ML-RPBE gives a (20-21)-oriented MnCo6As4 surface [P-6m2, hexagonal] a RPBE ΔE_ads(*H) of -0.7 eV. ML-DFT (r2SCAN) predicts that a (11-20)-oriented CaPdCuZn surface [R3m, rhombohedral] has a hydrogen adsorption energy calculated with the r²SCAN functional of -0.4 eV.